Surrogate-model predictions

Q: What does ML-predicted r2SCAN+rVV10 give for Fm3̄m Ac(111) on Fm3̄m Ca(111)?
A: The work of interfacial separation is 1.3 J m-2.

Task: estimate the ML-predicted r2SCAN+rVV10 result for I41/a ZrGeO4(001) on P63/mmc SrIn2P2(0001).
Answer: work of interfacial separation 1.3 J m-2

Task: estimate the ML-predicted r2SCAN+rVV10 result for Cmcm La₃TaO₇(001) on P2₁/c LaTaO₄(001).
Answer: work of interfacial separation 1.9 J m-2

Task: estimate the ML-predicted r2SCAN+rVV10 result for Fm-3m ScAs(100) on P-3m1 Pr2O2S(01-11) (remark: this method failed a lab check: work of separation).
Answer: work of interfacial separation 1.1 J m-2

Task: estimate the ML-predicted r2SCAN+rVV10 result for P3̄m1 La₂O₂S(0001) on Pm3̄m BaZrO₃(100).
Answer: work of interfacial separation 1.3 J m-2

Task: estimate the ML-predicted r2SCAN+rVV10 result for P4/nmm HfSiS(001) on P3̄m1 Li₂CeP₂(0001) (remark: this method failed a lab check: work of separation).
Answer: work of interfacial separation 0.5 J m-2

Task: estimate the ML-predicted r2SCAN+rVV10 result for P3̄m1 PtSe₂(0001) on P6/mmm ZrB₂(0001).
Answer: work of interfacial separation 2.6 J m-2

Q: What does ML-predicted r2SCAN+rVV10 give for P4/mmm PdHg(111) on Fm3̄m ThSe(100)?
A: The work of interfacial separation is 2.2 J m-2.